Machine-learning estimates, not calculations

We ran surrogate r²SCAN on vacancy-mediated manganese diffusion on the gallium sublattice in β-Ga2O3 [C2/m, #12] (-4 charge state) and found that its migration barrier is 1.95 eV.